Machine-learning estimates for real and hypothetical materials (not calculations).

With ML-r2SCAN, we obtain for potassium zinc vanadium oxide (K2ZnV2O7) in P4_2/mnm (temp. 300 K) a 90% thermal conductivity accumulation frequency of 280 cm⁻¹.